ML-r2SCAN with hybrid band edges predicts that the interface between a-La0.8Sr0.2O1.4 and 4H-SiC (remark: a learned potential made the glass; this method failed a lab check) has a conduction-edge offset (La0.8Sr0.2O1.4 relative to 4H-SiC) of -0.14 eV.
ML-r2SCANh gives weberite-type Ag2Te2O7 a static dielectric constant κ of 13.6.
ML-DFT-r2SCAN gives the (103) Hg5Ta surface [No. 71] an electron work function of 4.14 eV.
an ML model of a dielectric-dependent hybrid + SOC gives β-In0.25Ga1.75O3/β-AlGaO3, (−201) orientation, at the in-plane lattice constant of β-Al0.75Ga1.25O3 (remark: this method failed a lab check) a conduction band offset Ec(β-AlGaO3) − Ec(β-In0.25Ga1.75O3) of 0.97 eV.
ML-revTPSS predicts that Re3Mo2V3 [No. 47] has a predicted E_gap of 0.00 eV.
ML-r2SCAN+rVV10 gives GaLa5Ge8 [No. 71] a shear modulus of 39.3 GPa.
ML-r2SCAN+rVV10 gives the (11-20) Sn2Al2Sr surface [No. 164] an electron work function of 3.95 eV.
ML-r2SCAN+rVV10 gives VSe5P [No. 85] (at 300 K) a lattice contribution to thermal conductivity in the isotopically pure limit of 2.38 W/m-K.
ML-DFT-HSE06 predicts that SbHSe2O6 [No. 36] has a clamped-ion dielectric permittivity ε(∞) of 3.27.
ML-r2SCAN+rVV10 gives Au2BaS2O2F16 [No. 15] a formation enthalpy of -2.00 eV per atom.
ML-r2SCANh gives Ta7BiAgK7O24 [No. 160] a formation enthalpy of -2.63 eV per atom.
ML-r2SCAN+rVV10 predicts that a film of Au (111) on Mo2B (101) (CuAl2 type) (remark: this method failed a lab check) has a work of separation of 3.34 J/m².
ML-RPBE gives the (001) AlRh4NiY2 surface [No. 139] a RPBE adsorption energy of N of -0.52 eV.
ML-r2SCAN+rVV10 predicts that HfS3 (001) on a Ti5Al2C3 (0001) substrate (remark: this method failed a lab check) has a work of separation of 3.65 J/m².
ML-DFT-r2SCAN gives Y4HfTa4Ti3O24 [P1] a static dielectric constant κ of 37.9.
ML-DFT-r2SCAN gives La3Te3Pt2Rh3O20 [P4/mmm] (remark: without LO-TO splitting) a maximum zone-center phonon frequency (no LO-TO splitting) of 722 cm^-1.